Estimates, from a fitted model

# ML-estimated formation enthalpy [eV/atom]; ML-estimated thermal conductivity [W/(cm K)]; ML-estimated Debye temperature [K]
monoclinic LiH2BO3 (P2_1/c, No. 14): -2.0 0.0190 470
La3O: -1.5 0.133 210
Nb2W7: -0.06 1.28 360
K2GeBr6: -1.3 0.0061 140
Zr2Si3: -0.8 0.241 550
MgCr2Se4: -0.9 0.0329 270
MgRu2O5: -1.6 0.078 490
Ge5Au2: 0.04 0.155 200